Properties predicted by machine learning for materials that may not exist (not simulated directly)

A Sn substitutional on As (Sn_As) in Ra3As14 (P2_1/c) was studied in ML-r2SCAN+rVV10 with HSE06 band edges (remark: further charges may be stable), where its transition level above valence band (0/-1) equals 0.36 eV.